Machine-learning estimates, not calculations

With surrogate r2SCAN+rVV10, we obtain for Ti3InN(100) with a PtSi(100) overlayer an ideal work of separation of 3.36 J m-2.
Calculations on Fe2B(001) with a Nb5Si3(100) overlayer with surrogate r2SCAN+rVV10 yield an ideal work of separation of 4.44 J m-2.
Calculations on Li3Sb(111) with a NbBO4(110) overlayer with surrogate r2SCAN+rVV10 yield an ideal work of separation of 1.04 J m-2.
Calculations on Pnma SrZrO3(001) on Cmcm Sr2Ta2O7(010) with surrogate r2SCAN+rVV10 yield an ideal work of separation of 1.09 J m-2.